Values estimated by a neural network (not calculations)

When monolayer ZrS3 on W(110) is calculated with ML-r2SCAN+rVV10, the unrelaxed work of separation is 4.91 J/m².
We ran ML-r2SCAN+rVV10 on amorphous Ge–As–Se (4 at.% Ge, 8 at.% As and 88 at.% Se) (remark: a learned potential made the glass) and found that its density is 4.23 g/cm³.